Neither calculated nor measured, every value below is a machine-learned model's estimate of what the named method would find. Some random noise has been added.

The estimated r²SCAN result for the dopant segregation energy of a single B interstitial at the junction of TaRu (relaxed from COD 1523017) and SiGe (001) (remark: an idealized interface) is -3.67 eV.
According to estimated r²SCAN, the interfacial segregation energy (energy at the preferred interface site, taking the semiconductor interior as zero) for one Ga atom in place of a host Ge atom at the interface of Ge (001) with an overlayer of ZrGe (remark: an idealized interface) equals -0.4 eV.
Property: segregation energy per atom (most stable interface position minus a position inside the semiconductor); system: substitutional S at the buried interface of TiSi2-covered Ge (001) (remark: an idealized interface); estimated r²SCAN value: about -2.5 eV.
In estimated r²SCAN, the dopant segregation energy associated with an extra Cu atom between lattice sites at the junction of V4As3 (relaxed from COD 1527137) and Si (111) (remark: an idealized interface) is -1.28 eV.
Based on estimated r²SCAN, the segregation energy (best interface site versus semiconductor bulk, negative values favour pile-up) for Mo at an interstitial site sitting between the Er2Pt (relaxed from COD 1524412) film and the Si (001) surface (remark: an idealized interface) is estimated at -2.5 eV.
Going by estimated r²SCAN, the segregation energy for an interface between Hf3Si2 (U3Si2 type) and Si (001) containing an extra Zn atom between lattice sites (remark: an idealized interface) should be -1.8 eV.
As for a single Sb atom replacing Si at the junction of La0.8Si0.2O1.6 and Si (001) (remark: an idealized interface; a learned potential made the glass), the interface segregation energy (lowest-energy interface site minus semiconductor bulk site) with estimated r²SCAN comes out at about 0.2 eV.
Next is the Co_i defect at the interface that Si (001) forms with TiO2 (remark: an idealized interface; a learned potential made the glass), where estimated r²SCAN puts the dopant segregation energy (positive if the dopant prefers the semiconductor interior to every interface site) at about -1.1 eV.
The estimated r²SCAN value of the segregation energy (best interface site versus semiconductor bulk, negative values favour pile-up) for C at an interstitial site at an interface site in the Sc5Si3/SiGe (001) stack (remark: an idealized interface) is -3.25 eV.
Within estimated r²SCAN, the energy of segregation (dopant at the optimal interface site minus dopant in the semiconductor) for substitutional Bi at the interface that Si (001) forms with Eu (remark: an idealized interface) comes to about -1.4 eV.
Estimated r²SCAN puts the segregation energy (best interface site versus semiconductor bulk, negative values favour pile-up) for the Ni/SiGe (110) heterointerface hosting a substitutional C atom (remark: an idealized interface) at -1.3 eV.
Based on estimated r²SCAN, the interfacial segregation energy (energy at the preferred interface site, taking the semiconductor interior as zero) for the Mn_i defect at the Ge (111) face beneath a layer of PtSi (MnP type) (remark: an idealized interface) is estimated at -2.31 eV.
Using estimated r²SCAN, we find that the minimum segregation energy (interface minus semiconductor interior, at the most favourable site) for CaGe on Si (001) with a substitutional Zn atom at the interface (remark: an idealized interface) is -1.3 eV.
Within the estimated r²SCAN approximation, the dopant segregation energy (best interface site relative to the semiconductor interior, negative if the interface is preferred) for B at an interstitial site at the buried interface of Mn5Ge3-covered SiGe (110) (remark: an idealized interface) takes the value -3.5 eV.
This section concerns substitutional Al placed at the LaNi3-on-Si (111) interface (remark: an idealized interface), whose energy of segregation (dopant at the optimal interface site minus dopant in the semiconductor) in estimated r²SCAN is about -1.1 eV.
For the Hf interstitial at the boundary between Si (110) and a film of Zn (remark: an idealized interface), the segregation energy (dopant energy at the best interface site minus that inside the semiconductor) expected from estimated r²SCAN is -2.1 eV.
